Surrogate-model predictions

| compound | method | remark | ideal work of separation [J m⁻²] |
|---|---|---|---|
| P63/mcm Hf5Si3(10-10) deposited on P-43m copper tantalum sulfide (110) | ML-r2SCAN+rVV10 | this method failed a lab check: work of separation | 2.49 |